Estimates, from a fitted model

Columns: ML-estimated elastic constant C12 [GPa]; ML-estimated microhardness [GPa]; ML-estimated modulus of elasticity [GPa]; ML-estimated highest phonon frequency [cm⁻¹]
AlGe = 41.7 4.1 96 330
Sr(HO)2 = 29.1 2.5 48.4 3900
Si0.77Ge0.23O2 = 16.3 10 88 1200
Al0.08Ca2.99Fe1.92O12Si3Zn0.01 = 90 13 220 960
Rb3TaTe4 = 6.3 0.76 13.6 220
Sr3Rh2Cl3F9 = 34.5 2.5 57 570
AlCO3 = 83 8 211 1500
SrTiF6 (strontium hexafluorotitanate) = 38.4 2.7 69 650
TeC = 18.2 3.0 43.1 770
K1.96Rb0.04PtBr6 = 11.9 0.8 17.8 250
Mo0.5Ta0.5 = 163 4.2 229 220
Cd2Pt = 78 2.5 79 160
Ba3CuF8 = 43.4 2.7 62 490
Sb7O3 = 32.4 2.4 62 410
Ge(CrO4)2 = 22.2 4.8 62 1000
Ca3Nb2CuO9 = 98 7.9 170 830
TiPd0.182C0.728 (#225) = 125 12 279 680
Rb2SnBr4I2 = 9.3 0.65 14.7 210
Rb2AgBiF6 = 33.9 1.6 36.6 460
Tm2O2Te = 55 5.3 106 500
LiBrO3 = 19.1 2.6 48.0 820
LuMn2B2C (#139) = 104 13 262 900
Co1.96Mn1.03Ge0.909Si0.101 = 155 7.6 245 300
Cs6Sb2I3Br9 = 7.6 0.48 14.4 180
NdAsS4 = 20.6 2.2 47.9 440
Bi3P3PdN2O18 = 26.7 3.2 55 1600
Yb2Mn3Ga8 = 44.2 4.5 131 270
F2 = 3.57 0.52 8.9 1100
Dy2FeSn4Ge2 = 50.0 3.0 100 230
TiAlCo = 88 9 186 390
Cu0.99Au0.01 = 123 2.1 128 250
H1.8F0.2 = 1.16 0.59 4.60 3400